compound	symmetry	case	method	remark	result
amorphous As65Ta35 oxide	-	-	ML-r2SCAN meta-GGA	a learned potential made the glass	estimated bandgap with tail states 3.46 eV
non-crystalline antimony-tellurium-selenium (51 at.% Sb, 19 at.% Te and 30 at.% Se)	-	-	ML-r2SCAN with HSE06's shift	a learned potential made the glass; this method failed a lab check	estimated E_Tauc 0.66 eV
RbHoSe2	R-3m	Se vacancy	ML-r2SCAN with HSE06 band edges	further charges may be stable; 4f levels left out	charge-state transition level (0/+1) referenced to the VBM 2.47 eV
NiPt3Zn2	C2/m, #12	-	ML-r2SCAN meta-GGA	-	plasma frequency ω_p 4.97 eV
Mn8Al2SiSn2Ge	I4/mmm	-	ML-r2SCAN meta-GGA	-	plasma frequency ω_p 2.58 eV
Tl2PbBiIn3S8	C2/m, #12	-	ML-vdW-DF3-opt2	-	heat of formation -0.54 eV per atom
AgBi2InS5	Cmc2_1, #36	Sn atom occupying a Bi lattice site, growth conditions giving the lowest defect formation energy	ML-r2SCAN with HSE06 band edges	further charges may be stable	formation energy (E_F = E_g/2) 0.40 eV
LaNd3O6	Ibam, #72	Mg atom occupying a La lattice site	ML-HSE06 hybrid DFT	further charges may be stable; 4f levels left out	charge-state transition level (-1/0) referenced to the VBM 0.84 eV